{"formula": "Fr2TlSnF6", "sg": "P-1", "xc": "ML-DFT-HSE06", "refractive index anisotropy (Δn)": 0.017}
{"formula": "Cd3Nb6O11", "sg": "P-3m1", "xc": "ML-r²SCAN+rVV10 and HSE06", "refractive index anisotropy (Δn)": 0.331}